Estimated by a model fitted to DFT

hexagonal magnesium(10-10)/B1 potassium fluoride (100) | ML-predicted r²SCAN+rVV10 (remark: this method failed a lab check: work of separation) | separation work 0.34 J/m^2
P63/m Nb3S4(10-10) on R-3m AgScO2(01-12) | ML-predicted r²SCAN+rVV10 (remark: this method failed a lab check: work of separation) | separation work 1.31 J/m^2
orthorhombic platinum digermanide (110)/cubic HfPdSn(100) | ML-predicted r²SCAN+rVV10 (remark: this method failed a lab check: work of separation) | separation work 2.14 J/m^2
monoclinic arsenic telluride (001)/orthorhombic calcium sulfate (100) | ML-predicted r²SCAN+rVV10 | separation work 0.23 J/m^2
tungsten(110)–W5Si3-structured pentamolybdenum trisilicide (101) interface | ML-predicted r²SCAN+rVV10 (remark: this method has passed no lab check, and failed one on pairs that react) | ideal work of separation (W_sep) 4.99 J/m^2
hexagonal Pt2Ge(10-10)/body-centered cubic niobium(100) | ML-predicted r²SCAN+rVV10 | separation work 4.85 J/m^2
hexagonal niobium nitride (10-11)/trigonal BaMg2Bi2(10-11) | ML-predicted r²SCAN+rVV10 (remark: this method failed a lab check: work of separation) | separation work 1.6 J/m^2
tetragonal dimolybdenum nitride (001)/tetragonal tungsten monoboride (112) | ML-predicted r²SCAN+rVV10 | separation work 4.45 J/m^2
tetragonal barium molybdate (101)/tetragonal copper gallium sulfide (101) | ML-predicted r²SCAN+rVV10 | separation work 0.35 J/m^2
rhombohedral rubidium iodate (11-20)/zircon-type zirconium silicate (100) | ML-predicted r²SCAN+rVV10 | separation work 0.76 J/m^2
Pm-3m NbRh3(110) on P63mc Ru7B3(11-20) | ML-predicted r²SCAN+rVV10 | separation work 5.08 J/m^2
antifluorite sodium oxide (110)/tetragonal copper zinc germanium sulfide (001) | ML-predicted r²SCAN+rVV10 | separation work 0.91 J/m^2
orthorhombic tungsten diphosphide (010)/hexagonal lanthanum(0001) | ML-predicted r²SCAN+rVV10 | separation work 2.97 J/m^2
R-3m Ti5Al2C3(0001) on P63/mmc YSF(0001) | ML-predicted r²SCAN+rVV10 (remark: this method failed a lab check: work of separation) | separation work 1.53 J/m^2
P4/mmm CuAu(101) on P21/c Pt5Se4(001) | ML-predicted r²SCAN+rVV10 | separation work 1.57 J/m^2
tetragonal cesium azide (101)/rhombohedral RbSmSe2(10-11) | ML-predicted r²SCAN+rVV10 | separation work 0.53 J/m^2
cubic calcium telluride (100)/cubic rubidium fluoride (100) | ML-predicted r²SCAN+rVV10 | separation work 0.37 J/m^2
tetragonal tungsten disilicide (101)/hexagonal YCu5(10-10) | ML-predicted r²SCAN+rVV10 | separation work 3.22 J/m^2
I4/mcm CuAl2(101) on Pm-3n Mo3Ga(100) | ML-predicted r²SCAN+rVV10 | separation work 4.32 J/m^2
lead(001)–TaN-terminated tantalum nitride (0001) (ε-TaN type) interface | ML-predicted r²SCAN+rVV10 (remark: this method has passed no lab check, and failed one on pairs that react) | ideal work of separation (W_sep) 1.05 J/m^2
Imma BaPbO3(121) on Immm K2PtS2(011) | ML-predicted r²SCAN+rVV10 | separation work 0.61 J/m^2
P63/mmc Ru(10-11) on Fd-3m LuIr2(111) | ML-predicted r²SCAN+rVV10 | separation work 4.83 J/m^2
Im-3m Mo(110) on Fm-3m HoTe(100) | ML-predicted r²SCAN+rVV10 | separation work 2.32 J/m^2
rhombohedral nickel carbide (11-23)/hexagonal Pt2Ge(10-10) | ML-predicted r²SCAN+rVV10 | separation work 3.55 J/m^2